Learned estimates of DFT results.

ML-r²SCAN predicts that the monoclinic YAgSn2S4(10-1) surface (P2/m, #10) (from the bulk band edges) has a valence band maximum below the vacuum level of 4.31 eV.
ML-r2SCAN+U gives the (100) surface of RbNa3Se2O8 (P1) (from the bulk band edges) a valence band maximum below the vacuum level of 6.70 eV.
ML-HSE06 gives the monoclinic LiMgCdGaO4(010) surface (Pc, #7) (from the bulk band edges) a valence band maximum below the vacuum level of 7.15 eV.
ML-HSE06 predicts that the orthorhombic Zn2GeO3(010) surface (Pma2, #28) (from the bulk band edges) has a valence band maximum below the vacuum level of 6.51 eV.
ML-HSE06 predicts that the orthorhombic CdCa2O3(011) surface (Immm, #71) (from the bulk band edges) has a valence band maximum below the vacuum level of 4.83 eV.
ML-r²SCAN gives the hexagonal Gd3AgSiS7(10-10) surface (P6_3, #173) (from the bulk band edges) a valence band maximum below the vacuum level of 5.81 eV.
ML-HSE06 gives the (001) surface of Li2NiZrO4 (I-4m2) (from the bulk band edges) a valence band maximum below the vacuum level of 5.35 eV.
ML-r²SCAN gives the (010) surface of Ga4SnS7 (Pc) (from the bulk band edges) a valence band maximum below the vacuum level of 6.30 eV.